# Approximate values from a learned model

ML-r²SCAN predicts that a largely disordered PbRu gate electrode on a-ZrO₂ (remark: a learned potential made the glass; this method failed a lab check) has an effective work function of the metal on the dielectric of 4.19 eV.
ML-r²SCAN gives a crystalline PtN gate electrode on a-ZrO₂ (remark: a learned potential made the glass; this method failed a lab check) an effective work function of the metal on the dielectric of 4.64 eV.
ML-r²SCAN predicts that a BaCo gate electrode on a-SiO₂ (remark: a learned potential made the glass; this method failed a lab check) has an effective work function of the metal on the dielectric of 2.79 eV.
ML-r²SCAN predicts that a crystalline Fe₃Sn gate electrode on a-ZrO₂, with 4.5 O/nm² at the interface (remark: a learned potential made the glass; this method failed a lab check) has an effective work function of the metal on the dielectric of 4.64 eV.
ML-r²SCAN gives BaZr on amorphous ZrO2 (remark: a learned potential made the glass; this method failed a lab check) an effective work function of the metal on the dielectric of 3.56 eV.
ML-r²SCAN gives a Ru₃Ir gate electrode on a-HfO₂, with 4.5 O/nm² at the interface (remark: a learned potential made the glass; this method failed a lab check) an effective work function of the metal on the dielectric of 5.11 eV.
ML-r²SCAN predicts that an AgZr gate electrode on a-HfO₂ (remark: a learned potential made the glass; this method failed a lab check) has an effective work function of the metal on the dielectric of 3.58 eV.
ML-r²SCAN gives a crystalline Hf₃Tl gate electrode on a-HfO₂ (remark: a learned potential made the glass; this method failed a lab check) an effective work function of the metal on the dielectric of 3.56 eV.
ML-r²SCAN predicts that a La₃Cd gate electrode on a-Al₂O₃ (remark: a learned potential made the glass; this method failed a lab check) has an effective work function of the metal on the dielectric of 3.40 eV.
ML-r²SCAN gives Ru3Sb on amorphous Al2O3 with 4.5 O/nm² between them (remark: a learned potential made the glass; this method failed a lab check) an effective work function of the metal on the dielectric of 5.32 eV.
ML-r²SCAN gives a crystalline Ti₃Mn gate electrode on a-HfO₂, with 7 O/nm² at the interface (remark: a learned potential made the glass; this method failed a lab check) an effective work function of the metal on the dielectric of 3.67 eV.
ML-r²SCAN predicts that a RuIr gate electrode on a-ZrO₂ (remark: a learned potential made the glass; this method failed a lab check) has an effective work function of the metal on the dielectric of 4.63 eV.
ML-r²SCAN predicts that a W₃Re gate electrode on a-HfO₂ (remark: a learned potential made the glass; this method failed a lab check) has an effective work function of the metal on the dielectric of 3.90 eV.
ML-r²SCAN gives MoTl on amorphous ZrO2 (remark: a learned potential made the glass; this method failed a lab check) an effective work function of the metal on the dielectric of 4.03 eV.
ML-r²SCAN gives Hf3Nb on amorphous Al2O3 with 7 O/nm² between them (remark: a learned potential made the glass; this method failed a lab check) an effective work function of the metal on the dielectric of 3.48 eV.
ML-r²SCAN gives Pb3Os on amorphous ZrO2 (remark: a learned potential made the glass; this method failed a lab check) an effective work function of the metal on the dielectric of 4.17 eV.
ML-r²SCAN predicts that HfTl on amorphous ZrO2 with 7 O/nm² between them (remark: a learned potential made the glass; this method failed a lab check) has an effective work function of the metal on the dielectric of 3.82 eV.
ML-r²SCAN gives Al3Ir on amorphous Al2O3 with 4.5 O/nm² between them (remark: a learned potential made the glass; this method failed a lab check) an effective work function of the metal on the dielectric of 3.69 eV.
ML-r²SCAN gives Ir3Ni on amorphous ZrO2 (remark: a learned potential made the glass; this method failed a lab check) an effective work function of the metal on the dielectric of 4.76 eV.
ML-r²SCAN gives a crystalline Pd gate electrode on a-HfO₂ (remark: a learned potential made the glass; this method failed a lab check) an effective work function of the metal on the dielectric of 5.17 eV.
ML-r²SCAN gives a crystalline Sc₃Zr gate electrode on a-SiO₂ (remark: a learned potential made the glass; this method failed a lab check) an effective work function of the metal on the dielectric of 3.33 eV.
ML-r²SCAN gives a RhNb₃ gate electrode on a-HfO₂ (remark: a learned potential made the glass; this method failed a lab check) an effective work function of the metal on the dielectric of 3.81 eV.
ML-r²SCAN gives Tc3W on amorphous Al2O3 (remark: a learned potential made the glass; this method failed a lab check) an effective work function of the metal on the dielectric of 4.17 eV.
ML-r²SCAN predicts that a largely disordered La₃Hf gate electrode on a-SiO₂ (remark: a learned potential made the glass; this method failed a lab check) has an effective work function of the metal on the dielectric of 3.06 eV.
ML-r²SCAN predicts that a HfRh gate electrode on a-HfSiO₄ (remark: a learned potential made the glass; this method failed a lab check) has an effective work function of the metal on the dielectric of 4.13 eV.
ML-r²SCAN gives crystalline Ta3YN4 on amorphous SiO2 (remark: a learned potential made the glass; this method failed a lab check) an effective work function of the metal on the dielectric of 3.72 eV.
ML-r²SCAN predicts that a SbCa gate electrode on a-HfO₂ (remark: a learned potential made the glass; this method failed a lab check) has an effective work function of the metal on the dielectric of 3.47 eV.
ML-r²SCAN gives a Fe gate electrode on a-HfO₂ (remark: a learned potential made the glass; this method failed a lab check) an effective work function of the metal on the dielectric of 4.17 eV.
ML-r²SCAN predicts that a crystalline CaAl gate electrode on a-HfO₂, with 2 O/nm² at the interface (remark: a learned potential made the glass; this method failed a lab check) has an effective work function of the metal on the dielectric of 3.35 eV.
ML-r²SCAN gives a ReSi gate electrode on a-HfSiO₄ (remark: a learned potential made the glass; this method failed a lab check) an effective work function of the metal on the dielectric of 4.38 eV.
ML-r²SCAN gives a largely disordered BeTa gate electrode on a-Al₂O₃ (remark: a learned potential made the glass; this method failed a lab check) an effective work function of the metal on the dielectric of 3.82 eV.
ML-r²SCAN gives a CaPd gate electrode on a-SiO₂ (remark: a learned potential made the glass; this method failed a lab check) an effective work function of the metal on the dielectric of 3.03 eV.